Estimates, from a fitted model

Each compound, then its ML-estimated atomic volume Ω [Å³]
Th1.97Hf0.03N3: 16.5
Hg1 O4 U1: 15.1
Br1 Cl1 Pu1: 28
Cr2 Rb2 S17 U2: 24